Formula  Space group  Case  Theory  Remark  Result
ZnSnF6  R-3  (10-14) surface, from the bulk band edges  ML-r²SCAN+U  -  valence band maximum below the vacuum level 10.88 eV
orthorhombic CdO₄Y₂  Imma, No. 74  -  ML-r2SCAN  -  Tr(κ_L)/3 of the isotopically pure material at 300 K (BTE, r2SCAN functional) 10.4 W/m-K
Y3Al3Mo2O12  Ia-3d  (110) surface  ML-r²SCAN+U  -  valence band maximum below the vacuum level 4.34 eV
tetragonal In₂LiNaTe₄  I4̄, No. 82  neutral vacancy on the Te sublattice (V(Te)), Te-rich  ML-r²SCAN+rVV10  -  E_f 2.10 eV
Mg4B6O12Te  P3m1  Ru on Mg's site, in the growth that favours it most  ML-r²SCAN with HSE06 band edges  further charges may be stable  midgap formation energy 2.36 eV
Mg2V2O7  P-1  Si on V's site  ML-HSE06  further charges may be stable  ε(−1/0) − E_v 1.34 eV
interface of In₀.₅Ga₀.₅As₀.₅Sb₀.₅ with In₀.₅Ga₀.₅As₀.₇₅P₀.₂₅, strained to GaSb (001)  -  -  ML-HSE06 with spin–orbit coupling  this method failed a lab check  CBO (second layer − the first layer) -0.17 eV
Ni-B-Co metallic glass (34 at.% B and 30 at.% Co, balance Ni)  -  -  ML-r2SCAN  a learned potential made the glass  material density 7.94 g/cc